Crystal; Space group; Functional; Static dielectric constant
Ba2SrWO6; Fm-3m; ML-DFT-r2SCAN; 34.7
BaRaHg2O4; C2/m; ML-r2SCAN and r2SCAN+rVV10; 10.1
Cs2SiCl6; Fm-3m; ML-r2SCAN and r2SCAN+rVV10; 4.75
ZnAm2O4; I41/amd; ML-DFT-HSE06; 17.7